Learned estimates of DFT results for real and hypothetical materials:

Calculations on triclinic Sc$_{11}$Sb$_3$O$_{24}$ (P$\bar{1}$, #2) with ML-r2SCAN yield a shear modulus G of 88 GPa.
With ML-r2SCAN+rVV10 with HSE06 band edges, we obtain for Fd-3m LaRh2(111) on P63/m Si3N4(0001) (remark: this method failed a lab check) a Schottky barrier to the conduction band of 3.9 eV.
With ML-r2SCAN, we obtain for a neutral O vacancy in Sr2Nb2O7 (Cmc21) (O-rich) an E$_{form}$ of 5.7 eV.
Calculations on tetragonal ordered Ga$_{0.75}$Al$_{0.25}$P (I$\bar{4}$2m, #121) with ML-r2SCAN yield an ε(0) of 11.
With ML-HSE06 on a learned potential's paths, we obtain for Ag migration by the vacancy mechanism in Ag3VO4 (P-43n) (charge: 1, path: the easiest) an E$_m$ of 0.1 eV.
Calculations on the interface of Pb$_{0.5}$Sr$_{0.5}$HfO$_3$ with BiY$_{0.5}$In$_{0.5}$O$_3$, pseudomorphic on KNbO$_3$(001) with an ML model of a dielectric-dependent hybrid with spin–orbit coupling (remark: this method failed a lab check) yield a band offset VBM(Sr$_{0.5}$Pb$_{0.5}$HfO$_3$) − VBM(BiIn$_{0.5}$Y$_{0.5}$O$_3$) of -0.2 eV.
Calculations on DyH$_2$(111) on TiC(100) with ML-r2SCAN+rVV10 (remark: this method failed a lab check) yield a work per unit area to separate the interface into two free surfaces of 2.1 J m-2.
Calculations on antisite holmium on the lithium sublattice (Ho$_{Li}$) in triclinic Li$_9$Ho$_3$In$_4$Bi$_2$P$_8$ (P$\bar{1}$, #2) (in the growth regime where the defect forms most readily) with ML-r2SCAN with HSE06 band edges (remark: further charges may be stable) yield a formation energy (E$_F$ = E$_g$/2) of 1.7 eV.
Calculations on LiCa4LaSi2Ag4Se11 (P-1) with ML-HSE06 yield a predicted band gap E$_g$ of 2.3 eV.
With ML-r2SCAN, we obtain for a (0001)-oriented surface of trigonal Y$_{26}$Zn$_3$Sn$_3$N$_{36}$ (P$\bar{3}$, #147) an ionisation energy of 4.8 eV.
Calculations on rhombohedral BiGaO$_3$ (R3c, #161) with ML-HSE06, on the structure from r2SCAN+U yield a high-frequency dielectric constant (HSE06) of 5.3.
With ML-r2SCAN, we obtain for a neutral missing nitrogen atom (v$_{N}$) in trigonal Sc$_8$Si$_3$GeN$_4$ (P3m1, #156) (N-rich) an E$_{form}$ of 4.8 eV.
Calculations on the interface of In$_{0.375}$Al$_{0.5625}$Ga$_{0.0625}$As$_{0.25}$Sb$_{0.75}$ with AlSb$_{0.75}$As$_{0.25}$, pseudomorphic on GaSb(001) with ML-HSE06 with spin–orbit coupling (remark: this method failed a lab check) yield a band offset CBM(AlAs$_{0.25}$Sb$_{0.75}$) − CBM(In$_{0.375}$Al$_{0.5625}$Ga$_{0.0625}$As$_{0.25}$Sb$_{0.75}$) of 0.1 eV.
With ML-r2SCAN+rVV10, we obtain for amorphous Sb$_{29}$Se$_{44}$Si$_{27}$ (remark: a learned potential made the glass) a density of 4.2 g/cm3.
With ML-r2SCAN, we obtain for Be and Si on each other's sites in BeAl2SiO6 (C2) (charge: 0) an antisite pair formation energy (nearby sites) of 1.2 eV.
With ML-r2SCAN with HSE06's shift, we obtain for amorphous SiZrO$_x$N$_y$ (Si:Zr = 86:14, O:N = 42:58) (remark: a learned potential made the glass; this method failed a lab check) a predicted optical band gap (Tauc) of 3.7 eV.